| crystal | symmetry | system | theory | remark | result |
|---|---|---|---|---|---|
| Sr(NO<sub>3</sub>)<sub>2</sub> | #205 | substitutional sodium on the strontium site | ML-r²SCAN with HSE06 band edges | further charges may be stable | (0/-1) CTL above the VBM 2.1 eV |
| MgZn<sub>2</sub>GaSb<sub>4</sub>P<sub>9</sub>N<sub>14</sub> | #8 | - | ML-r2SCAN | - | estimated E<sub>gap</sub> 1.0 eV |